Estimates, from a fitted model

Columns: ML-estimated band gap [eV]; ML-estimated Debye temperature Θ_D [K]; ML-estimated room-temperature thermal conductivity [W/(m K)]; ML-estimated formation enthalpy [eV per atom]
Hf₃Rb₂S₃O₁₆, 6.10, 335, 2.56, -2.6
Cs₂Ga₆Ge₂.₄Sn₀.₆Te₁₄, 1.19, 157, 0.64, -0.50
Na₂DyCsSb₂, 0.81, 177, 0.91, -0.78
Mn₆Sb₄H₂O₁₇, 2.71, 450, 3.36, -1.8
La₃Y₃Te₄Pd₃Se₆, 0.84, 216, 0.99, -1.6
Sr₂Mn₂ZnTe₂O₂, 1.67, 220, 1.72, -1.7
Rb₁.₈Cs₀.₂Sn₂Hg₃S₈, 2.49, 155, 0.494, -0.66
Al₁.₅In₀.₅BiSe₄, 1.42, 191, 0.71, -0.73
MnTi₂(SN)₂, 1.04, 458, 5.1, -1.4
Na₀.₅Si₀.₇₇Ge₀.₂₃Pb₁.₇₅S₄, 2.21, 200, 0.56, -0.72
CuSnWF₁₀, 2.25, 219, 1.05, -2.4
Eu2Hf2O7, 3.44, 437, 2.76, -3.7
Na2ZrSO6, 5.06, 486, 2.41, -2.5
YbSmTa₂S₈, 1.45, 258, 1.37, -1.6
K4PdZr2S8, 1.73, 268, 1.27, -1.5
Rb₂Al₂ZnSn₄S₁₃, 2.77, 222, 0.81, -0.9
CeOF₀.₉Cl₀.₁, 3.17, 370, 3.46, -4.1
Ir₀.₆₀₃Co₀.₀₆₇S₂, 1.46, 373, 8.7, -0.46
AgAl0.86Ga0.14Te2, 2.05, 184, 0.93, -0.42
Fe₀.₉₅Os₀.₀₅AsS₂Br, 1.52, 211, 1.82, -0.47
Ba2.76Sr0.24Bi1.06N0.97O0.05 (space group Pm-3m), 0.81, 164, 0.83, -1.0
NaGe5BO12, 4.88, 458, 2.71, -2.1
KBaAsWSe6, 1.66, 160, 0.54, -0.9
Li₀.₈Tl₀.₂BiP₂Se₆, 1.31, 174, 0.81, -0.37